# Surrogate-model predictions for possibly hypothetical materials (not calculations)

Task: estimate the ML-r2SCAN with HSE06 band edges result for AlGaN2(0001) with a Ta2Co overlayer (remark: this method failed a lab check).
Answer: ΦBn 1.1 eV

Task: estimate the ML-HSE06 result for Sr2Pd (C2/m, no. 12).
Answer: estimated band gap Eg 0.0 eV

Q: What does ML-r2SCAN+U give for Sr3Fe2Ni8Ge4O28 (Pc, no. 7) (remark: without LO-TO splitting)?
A: The maximum zone-center phonon frequency (no LO-TO splitting) is 762 cm⁻¹.

Task: estimate the ML-r2SCAN+rVV10 result for amorphous Sb29Ge13Se58 (remark: a learned potential made the glass).
Answer: density 5.0 g/cm3

Q: What does ML-HSE06 give for BaBiRuO6 (P312, no. 149)?
A: The estimated band gap Eg is 2.0 eV.

Q: What does ML-r2SCAN give for YBiRh4F12 (R3, no. 146)?
A: The effective mass of electrons is 4 m_e.

Q: What does ML-r2SCAN with HSE06 band edges give for α-Ga2O3(0001) with a Nb3Se4 overlayer (remark: this method failed a lab check)?
A: The ΦBn is 1.1 eV.

Task: estimate the ML-r2SCAN result for Ti2Co3Zn (P4/mmm, no. 123).
Answer: estimated band gap Eg 0.0 eV